A fitted model's guesses for real and hypothetical materials

[ML-r2SCAN] Ag2IrZr2 (Pm-3n): shear modulus μ = 40.2 GPa
[ML-r²SCAN+rVV10] LiAl(NH2)4 (P21/c), (001) surface: surface energy = 0.21 J m⁻²
[ML-r2SCAN] Ca2CuHfNi9Y (C2/m): plasma frequency ωp = 2.68 eV
[ML-HSE06] As4Cu2Mn2Sr3 (P-3m1), Al at the Mn position (AlMn) (remark: further charges may be stable): (1-/0) CTL above the VBM = 0.67 eV
[ML-r2SCAN] AgMoSbO6 (P-31c): heat of formation = -1.45 eV atom⁻¹
[ML-r²SCAN+D3] amorphous As30Ge14Sb4Se52 (remark: a learned potential made the glass): estimated band gap excluding tail states = 1.62 eV
[ML-HSE06] O6Rh2SnZn (R3), H interstitial (H_i) (remark: further charges may be stable): (0/1+) CTL above the VBM = 2.24 eV
[ML-r2SCAN] LaMn3Ni5C2N2 (P21), neutral Ni vacancy, Ni-rich: energy of formation = 1.07 eV
[ML-r²SCAN+rVV10] amorphous 76SiO2-24ZnO (mol%) (remark: a learned potential made the glass): ΔEf = -2.70 eV atom⁻¹
[ML-r²SCAN+rVV10 with HSE06 band edges] monolayer MoTe2 in contact with NbSe2 (remark: this method failed a lab check): barrier height ΦBn = 1.37 eV
[ML-r²SCAN with HSE06 band edges] Ho3O6Sc (R-3), Ta at the Sc position (TaSc), in the growth that favours it most (remark: further charges may be stable): formation energy (EF = Eg/2) = -1.64 eV
[ML-r2SCAN] Ca2RhB (R3m), (11-20) surface: vacuum work function = 2.84 eV
[ML-r²SCAN+U] MnNaO5V (P1): shear modulus μ = 43.7 GPa
[ML-r2SCAN] B2Ru5Ti3 (P4/mbm): estimated E_gap = 0.00 eV
[ML-r²SCAN with HSE06 band edges] ZrW2O8 (P213), F on O's site, in the growth that favours it most (remark: further charges may be stable): formation energy (EF = Eg/2) = -0.44 eV
[ML-r²SCAN+rVV10] trigonal CaI2 (0001) deposited on tetragonal CuInSe2 (110) (remark: this method failed a lab check): W_sep = 0.18 J m⁻²